These calculated values have been blurred a little, so none is exact

Task: estimate the approximate HSE06 result for C on O's site next to Y on Hf's site in monoclinic HfO2 (space group P21/c).
Answer: transition level ε(2+/3+) measured from the VBM 2.75 eV